# Properties predicted by machine learning for real and hypothetical materials (not calculations)

When Sc2Cr3Pb12 (space group Pm) is calculated with ML-r²SCAN, the crystal binding energy relative to isolated atoms is 3.05 eV/atom. We ran ML-r²SCAN on Y3Ni2Pd2Ge4 (space group Immm) and found that its crystal binding energy relative to isolated atoms is 5.01 eV/atom. When Zr3Sn6PbO20 (space group P-1) is calculated with ML-r2SCAN+rVV10, the crystal binding energy relative to isolated atoms is 5.71 eV/atom. We ran ML-r2SCAN+rVV10 on K6CaCl8 (space group Fm-3m) and found that its crystal binding energy relative to isolated atoms is 3.62 eV/atom. We ran ML-r2SCAN+rVV10 on Ca7Pb2V2N6 (space group C2) and found that its crystal binding energy relative to isolated atoms is 4.74 eV/atom. We ran ML-r²SCAN on CuMgRuO4 (space group Imma) and found that its crystal binding energy relative to isolated atoms is 4.82 eV/atom. When In3Se4Sb (space group P1) is calculated with ML-r2SCAN+rVV10, the crystal binding energy relative to isolated atoms is 3.20 eV/atom. When AuIn2Cr3Se8 (space group R3m) is calculated with ML-r²SCAN, the crystal binding energy relative to isolated atoms is 3.47 eV/atom. We ran ML-r²SCAN on TaNbMo2B4 (space group Pm) and found that its crystal binding energy relative to isolated atoms is 7.05 eV/atom. When SrRuAg2Ga4 (space group R-3m) is calculated with ML-r²SCAN, the crystal binding energy relative to isolated atoms is 3.38 eV/atom. We ran ML-r²SCAN on Sr2LuVO6 (space group Cmc21) and found that its crystal binding energy relative to isolated atoms is 6.19 eV/atom. When CaPdBi3 (space group Amm2) is calculated with ML-r2SCAN+rVV10, the crystal binding energy relative to isolated atoms is 3.30 eV/atom. We ran ML-r²SCAN on MoTaC2 (space group P4/mmm) and found that its crystal binding energy relative to isolated atoms is 7.44 eV/atom. When ZrAuSnAs (space group Fm-3m) is calculated with ML-r²SCAN, the crystal binding energy relative to isolated atoms is 4.21 eV/atom. When VMo2OsAl6Si2 (space group P1) is calculated with ML-r²SCAN, the crystal binding energy relative to isolated atoms is 4.91 eV/atom. When Y2Au (space group I4/mmm) is calculated with ML-r²SCAN, the crystal binding energy relative to isolated atoms is 4.54 eV/atom.